Surrogate-model predictions

Compound; Symmetry; Case; Theory; Remark; Result
HfZrO4; Pc; substitutional Sr on the Zr site as a nearest neighbour of a vacant Zr site, an ordered alloy; estimated HSE06; -; stabilization energy of the pair in Sr_Zr(-2) + v_Zr(0) → Sr_Zr–v_Zr(-2) 1.17 eV
HfO2; Pca21; Ba on Hf's site next to Ti on Hf's site; surrogate HSE06; shallow levels aren't counted; location of ε(0/-2) above the valence band edge 1.64 eV
rhombohedral LaAlO3; R-3c; first-neighbour pair formed by the Al monovacancy and substitutional As on the O site; ML-predicted HSE06; shallow levels aren't counted; +4/+2 charge-state transition energy above the VBM 1.68 eV
diamond cubic Si; -; O on Si's site next to interstitial Ni; ML-HSE06; -; neutral-state association energy 0.88 eV